Estimates, from a fitted model

# ML-estimated optical dielectric constant; ML-estimated formation enthalpy [eV/atom]
Bi1 Cu7 O12 is 15.8 -0.69
Bi2 S1 Sn2 Te4 is 30.5 -0.33
Bi1 Cl6 Rb1 Zn1 is 3.30 -1.42
Br1 Hg1 I6 Pb2 Tl2 is 6.4 -0.64
Ni1 O4 Sm2 is 4.67 -3.02
Al$_{0.8}$Ga$_{0.2}$N is 4.32 -1.47
BaPt(AsO4)2 is 3.71 -1.66
Ag6 In4 Se9 is 9.9 -0.41